Surrogate-model predictions

* 4H-SiC, complex of antisite carbon on the silicon sublattice and an iron interstitial defect (C_Si–Fe_i): ML-predicted HSE06 hybrid DFT (remark: shallow levels aren't counted) trap depth Ec − Et (2+/+) 2.2 eV
* 2H-MoS2, complex of indium at the molybdenum position and phosphorus at the sulfur position (InMo–PS): ML-estimated HSE06 hybrid DFT (remark: shallow levels aren't counted) trap depth Ec − Et (2−/3−) 0.44 eV
* alpha-Al2O3, complex of scandium at the aluminum position and a chromium interstitial defect (Sc_Al–Cr_i): ML-HSE06 hybrid DFT (remark: shallow levels aren't counted) trap depth Ec − Et (3+/2+) 6.5 eV
* c-Si, complex of aluminum on a lattice site and titanium on a lattice site (AlSi–TiSi): ML-estimated HSE06 hybrid DFT (remark: shallow levels aren't counted) trap depth Ec − Et (0/−) 0.8 eV
* monoclinic HfO2 (P2_1/c, No. 14), complex of aluminum at the hafnium position and iron at the hafnium position (AlHf–FeHf): surrogate HSE06 hybrid DFT (remark: shallow levels aren't counted) trap depth Ec − Et (0/−) 4.55 eV
* monoclinic ZrO2 (P21/c), I on O's site next to In on Zr's site: ML-estimated HSE06 hybrid DFT (remark: shallow levels aren't counted) trap depth Ec − Et (4+/2+) 4.76 eV
* sinoite (Si2N2O), complex of boron at the silicon position and a sodium interstitial defect (B_Si–Na_i): estimated HSE06 hybrid DFT (remark: shallow levels aren't counted) trap depth Ec − Et (0/2−) 0.58 eV
* 2H-WSe2 (P6_3/mmc, No. 194), complex of aluminum at the tungsten position and tantalum at the tungsten position (AlW–TaW): ML-HSE06 hybrid DFT (remark: shallow levels aren't counted) trap depth Ec − Et (0/−) 1.26 eV
* wurtzite GaN, complex of manganese at the gallium position and a chromium interstitial defect (Mn_Ga–Cr_i): ML-predicted HSE06 hybrid DFT (remark: shallow levels aren't counted) trap depth Ec − Et (2+/+) 2.14 eV
* ceria (CeO2), complex of magnesium at the cerium position and an oxygen monovacancy (MgCe–VO): estimated HSE06 hybrid DFT (remark: shallow levels aren't counted) trap depth Ec − Et (0/−) 0.33 eV
* wurtzite BeO (P6_3mc, No. 186), complex of a cobalt interstitial defect and a nitrogen interstitial defect (Co_i–N_i): ML-HSE06 hybrid DFT (remark: shallow levels aren't counted) trap depth Ec − Et (0/2−) 2.82 eV
* C (Fd-3m), Sn on C's site next to interstitial Fe: ML-predicted HSE06 hybrid DFT (remark: shallow levels aren't counted) trap depth Ec − Et (+/0) 1.72 eV
* anatase TiO2 (I4_1/amd, No. 141), complex of aluminum at the titanium position and a nickel interstitial defect (Al_Ti–Ni_i): ML-predicted HSE06 hybrid DFT (remark: shallow levels aren't counted) trap depth Ec − Et (+/0) 1.13 eV
* diamond-cubic Ge, complex of a lithium interstitial defect and a sodium interstitial defect (Li_i–Na_i): ML-estimated HSE06 hybrid DFT (remark: shallow levels aren't counted) trap depth Ec − Et (2+/0) 0.13 eV
* CuAu-I ordered InGaAs2 (P-4m2), Mn on Ga's site next to Re on Ga's site, an ordered alloy: ML-estimated HSE06 hybrid DFT (remark: shallow levels aren't counted) trap depth Ec − Et (+/0) 0.36 eV
* α-quartz SiO2, complex of zinc at the silicon position and a fluorine interstitial defect (Zn_Si–F_i): estimated HSE06 hybrid DFT (remark: shallow levels aren't counted) trap depth Ec − Et (0/−) 6.4 eV